Estimates for ideal, clean interfaces

We ran surrogate r2SCAN+rVV10 on orthorhombic P(010) on a cubic BeSe(110) substrate and found that its interface separation energy is 0.24 J/m².
We ran surrogate r2SCAN+rVV10 on monoclinic NbSb$_2$(20$\bar{1}$) on a zinc-blende BN(110) substrate (remark: this method failed a lab check: work of separation) and found that its interface separation energy is 0.43 J/m².
When fcc Cu(111) on a MgCu2-type NdPt$_2$(111) substrate is calculated with surrogate r2SCAN+rVV10, the interface separation energy is 2.91 J/m².
We ran surrogate r2SCAN+rVV10 on Sr(111) on top of TaN-terminated ε-Fe2N-structured Ta$_2$N(10$\bar{1}$1) (remark: this method has passed no lab check, and failed one on pairs that react) and found that its work of interfacial separation per unit area is 1.74 J/m².
We ran surrogate r2SCAN+rVV10 on hexagonal Zn(10$\bar{1}$0) on an orthorhombic Ni$_2$Si(100) substrate and found that its interface separation energy is 2.98 J/m².
When Cu3Au(111) on B-ended YB2(0001) (aluminium diboride structure) is calculated with surrogate r2SCAN+rVV10 (remark: this method has passed no lab check, and failed one on pairs that react), the work of interfacial separation per unit area is 3.93 J/m².
We ran surrogate r2SCAN+rVV10 on monoclinic BaBiO$_3$(10$\bar{1}$) on a rhombohedral B$_6$P(10$\bar{1}$1) substrate and found that its interface separation energy is 3.65 J/m².
We ran surrogate r2SCAN+rVV10 on Ru(0001) on BeAl2O4(100) (olivine structure) (remark: this method failed a lab check: a work of adhesion's change between two substrates) and found that its work of interfacial separation per unit area is 1.69 J/m².
We ran surrogate r2SCAN+rVV10 on tetragonal NbPd$_3$(001) on a D03 LaMg$_3$(100) substrate and found that its interface separation energy is 2.92 J/m².
We ran surrogate r2SCAN+rVV10 on Fm-3m Ca(111) on R-3m CuRhO2(10-14) (remark: this method failed a lab check: work of separation) and found that its interface separation energy is 4.53 J/m².
We ran surrogate r2SCAN+rVV10 on Ru(0001) on La-ended La2SiO5(010) (X1 oxyorthosilicate structure) (remark: this method failed a lab check: a work of adhesion's change between two substrates) and found that its work of interfacial separation per unit area is 1.13 J/m².
When Pnma TiB(001) on Fm-3m TiC(100) is calculated with surrogate r2SCAN+rVV10, the interface separation energy is 4.9 J/m².
We ran surrogate r2SCAN+rVV10 on hexagonal Co(0001) on a B32 LiGa(110) substrate and found that its interface separation energy is 2.9 J/m².
When CuPd(110) on top of Mo-terminated A15-structured Mo$_3$Si(001) is calculated with surrogate r2SCAN+rVV10 (remark: this method has passed no lab check, and failed one on pairs that react), the work of interfacial separation per unit area is 3.68 J/m².
We ran surrogate r2SCAN+rVV10 on cubic Laves phase MgCu$_2$(100) on a cubic LuRh$_2$(100) substrate and found that its interface separation energy is 3.33 J/m².
When cubic Mo$_3$Si(100) on an orthorhombic NiGe(001) substrate is calculated with surrogate r2SCAN+rVV10, the interface separation energy is 3.48 J/m².
We ran surrogate r2SCAN+rVV10 on cubic Fe(110) on a rhombohedral LiNbO$_3$(11$\bar{2}$0) substrate (remark: this method failed a lab check: work of separation) and found that its interface separation energy is 2.1 J/m².
We ran surrogate r2SCAN+rVV10 on tetragonal YB$_4$(110) on an orthorhombic Ti$_6$Ge$_5$(010) substrate and found that its interface separation energy is 3.09 J/m².
We ran surrogate r2SCAN+rVV10 on V(110) on top of B-terminated aluminium diboride-structured TaB$_2$(0001) (remark: this method has passed no lab check, and failed one on pairs that react) and found that its work of interfacial separation per unit area is 5.68 J/m².
When cubic Mo$_3$Si(100) on an orthorhombic OsP$_2$(010) substrate is calculated with surrogate r2SCAN+rVV10 (remark: this method failed a lab check: work of separation), the interface separation energy is 3.73 J/m².
When body-centered cubic W(111) on a trigonal BeF$_2$(10$\bar{1}$0) substrate is calculated with surrogate r2SCAN+rVV10 (remark: this method failed a lab check: work of separation), the interface separation energy is 0.84 J/m².
When orthorhombic Ni$_3$B(001) on a B2 YbIn(100) substrate is calculated with surrogate r2SCAN+rVV10, the interface separation energy is 3.19 J/m².
When α-Ti$_3$SiC$_2$(0001) on a cubic LaSe(100) substrate is calculated with surrogate r2SCAN+rVV10, the interface separation energy is 2.04 J/m².
We ran surrogate r2SCAN+rVV10 on trigonal NiTe$_2$(0001) on a hexagonal ZnO(0001)B substrate (remark: this method failed a lab check: work of separation) and found that its interface separation energy is 0.69 J/m².
We ran surrogate r2SCAN+rVV10 on Pn-3m Ag2O(110) on P4mm PbTiO3(100) and found that its interface separation energy is 1.7 J/m².
When P4/mmm MnPd(101) on Fm-3m Ag(100) is calculated with surrogate r2SCAN+rVV10, the interface separation energy is 2.36 J/m².
We ran surrogate r2SCAN+rVV10 on Cmcm ZrGe2(010) on P63/mcm Zr5Al3C(10-10) and found that its interface separation energy is 3.35 J/m².
When CrB-type NiB(010) on a rhombohedral B$_{13}$C$_2$(01$\bar{1}$5) substrate is calculated with surrogate r2SCAN+rVV10, the interface separation energy is 2.64 J/m².
We ran surrogate r2SCAN+rVV10 on cubic TiC(100) on an orthorhombic RuGa$_2$(001) substrate (remark: this method failed a lab check: work of separation) and found that its interface separation energy is 2.38 J/m².
When cubic Fe$_4$N(110) on a tetragonal Cu$_2$HgGeS$_4$(001) substrate is calculated with surrogate r2SCAN+rVV10 (remark: this method failed a lab check: work of separation), the interface separation energy is 2 J/m².
We ran surrogate r2SCAN+rVV10 on tetragonal Zr$_2$Si(101) on a CsCl-type HoMg(100) substrate and found that its interface separation energy is 2.52 J/m².
We ran surrogate r2SCAN+rVV10 on hexagonal Sc$_5$Ge$_3$(0001) on a tetragonal Pt$_2$Si(101) substrate and found that its interface separation energy is 3.27 J/m².